Machine-learning estimates, not calculations

ML-predicted HSE06 gives a missing C atom paired with interstitial F in 3C-SiC (F-43m) (remark: shallow levels aren't counted) a +3/+1 thermodynamic level below the CBM of 1.87 eV.